Machine-learning estimates, not calculations

At the ML-estimated r2SCAN+rVV10 level, rhombohedral NaLuS$_{2}$(0001) with an orthorhombic Ag$_{3}$AsS$_{4}$(010) overlayer shows an ideal work of separation of 0.42 J m⁻². At the ML-estimated r2SCAN+rVV10 level, orthorhombic SrHfO$_{3}$(001) with a monoclinic HfTe$_{3}$(001) overlayer (remark: this method failed a lab check: work of separation) shows an ideal work of separation of 0.44 J m⁻². At the ML-estimated r2SCAN+rVV10 level, Pa-3 PdAs2(110) on Fd-3m ZnGa2O4(100) (remark: this method failed a lab check: work of separation) shows an ideal work of separation of 1.22 J m⁻². According to ML-estimated r2SCAN+rVV10, tetragonal Mn$_{3}$Ga(001) with a cubic Ir(110) overlayer has an ideal work of separation of 5.17 J m⁻². At the ML-estimated r2SCAN+rVV10 level, antifluorite K$_{2}$S(110) with a tetragonal Zr$_{3}$GeO$_{8}$(001) overlayer shows an ideal work of separation of 0.74 J m⁻². According to ML-estimated r2SCAN+rVV10, tetragonal CdAs$_{2}$(100) with a trigonal PtS$_{2}$(0001) overlayer has an ideal work of separation of 0.55 J m⁻². According to ML-estimated r2SCAN+rVV10, orthorhombic MoGe$_{2}$(101) with a tetragonal Nb$_{5}$Te$_{4}$(100) overlayer has an ideal work of separation of 0.93 J m⁻². According to ML-estimated r2SCAN+rVV10, Ta(110) on YVO4(100) (zircon structure) (remark: this method failed a lab check: a work of adhesion's change between two substrates) has an ideal work of separation of 1.76 J m⁻². At the ML-estimated r2SCAN+rVV10 level, Fm-3m Mg2Si(111) on P-3m1 BaMg2P2(0001) shows an ideal work of separation of 1.68 J m⁻². According to ML-estimated r2SCAN+rVV10, Au(111) on Ti-ended Ti3SiC2(0001) (312 MAX structure) (remark: this method has passed no lab check, and failed one on pairs that react) has an ideal work of separation of 4.58 J m⁻². At the ML-estimated r2SCAN+rVV10 level, rhombohedral RbHoO$_{2}$(0001) with a hexagonal AlN(10$\bar{1}$0) overlayer shows an ideal work of separation of 0.43 J m⁻². At the ML-estimated r2SCAN+rVV10 level, P-6m2 TaN(11-20) on R-3 ZnGeO3(0001) (remark: this method failed a lab check: work of separation) shows an ideal work of separation of 2.08 J m⁻². According to ML-estimated r2SCAN+rVV10, B1 HoS(100) with a D03 Fe$_{3}$Si(110) overlayer has an ideal work of separation of 2.06 J m⁻². According to ML-estimated r2SCAN+rVV10, scheelite-type CaZnF$_{4}$(001) with a cubic ZrO$_{2}$(110) overlayer has an ideal work of separation of 1.26 J m⁻². At the ML-estimated r2SCAN+rVV10 level, tetragonal TiH$_{2}$(101) with a hexagonal MgB$_{2}$(10$\bar{1}$1) overlayer shows an ideal work of separation of 2.3 J m⁻². At the ML-estimated r2SCAN+rVV10 level, Fd-3m YRh2(110) on P213 CoSi(110) shows an ideal work of separation of 3.79 J m⁻². According to ML-estimated r2SCAN+rVV10, Fm-3m Ag(100) on Cmcm ZrSi(010) has an ideal work of separation of 2.19 J m⁻². According to ML-estimated r2SCAN+rVV10, cubic Rb$_{2}$Se(110) with an orthorhombic InS(100) overlayer has an ideal work of separation of 0.51 J m⁻². According to ML-estimated r2SCAN+rVV10, Pm-3m LaZn(111) on P42/mnm CoGa3(001) has an ideal work of separation of 2.85 J m⁻². At the ML-estimated r2SCAN+rVV10 level, orthorhombic MoGe$_{2}$(001) with a γ-Ni(100) overlayer shows an ideal work of separation of 3.85 J m⁻². At the ML-estimated r2SCAN+rVV10 level, Fm-3m PtIn2(110) on Fm-3m TaN(100) shows an ideal work of separation of 1.66 J m⁻². At the ML-estimated r2SCAN+rVV10 level, hexagonal LaCu$_{2}$(0001) with a monoclinic MoO$_{2}$(010) overlayer shows an ideal work of separation of 2.61 J m⁻². According to ML-estimated r2SCAN+rVV10, rhombohedral InSe(0001) with a tetragonal Ba$_{2}$SnO$_{4}$(001) overlayer has an ideal work of separation of 0.31 J m⁻². According to ML-estimated r2SCAN+rVV10, Au(001) on Ni2Si(210) (Co2Si structure) (remark: this method has passed no lab check, and failed one on pairs that react) has an ideal work of separation of 2.89 J m⁻². According to ML-estimated r2SCAN+rVV10, rhombohedral AgScO$_{2}$(01$\bar{1}$2) with an orthorhombic AlGaN$_{2}$(010) [wurtzite (10-10)] overlayer has an ideal work of separation of 1.3 J m⁻². At the ML-estimated r2SCAN+rVV10 level, the Au(111)–TiC(001) interface (remark: this method has passed no lab check, and failed one on pairs that react) shows an ideal work of separation of 1.82 J m⁻². At the ML-estimated r2SCAN+rVV10 level, orthorhombic PtGeSe(010) with a hexagonal WC(10$\bar{1}$0) overlayer (remark: this method failed a lab check: work of separation) shows an ideal work of separation of 1.25 J m⁻². At the ML-estimated r2SCAN+rVV10 level, cubic PrB$_{6}$(111) with a cubic ScPd$_{3}$(111) overlayer shows an ideal work of separation of 3.24 J m⁻². According to ML-estimated r2SCAN+rVV10, tetragonal Dy$_{2}$O$_{2}$Te(101) with an orthorhombic CuSe$_{2}$(001) overlayer (remark: this method failed a lab check: work of separation) has an ideal work of separation of 0.73 J m⁻². At the ML-estimated r2SCAN+rVV10 level, tetragonal Ti$_{5}$Se$_{4}$(110) with a cubic MgPd(110) overlayer shows an ideal work of separation of 1.25 J m⁻². At the ML-estimated r2SCAN+rVV10 level, cubic CuCl(110) with a tetragonal CuAu(001) overlayer (remark: this method failed a lab check: work of separation) shows an ideal work of separation of 1.53 J m⁻². At the ML-estimated r2SCAN+rVV10 level, monoclinic Y$_{2}$GeO$_{5}$(110) with an orthorhombic Mo$_{2}$C(111) overlayer (remark: this method failed a lab check: work of separation) shows an ideal work of separation of 2.14 J m⁻².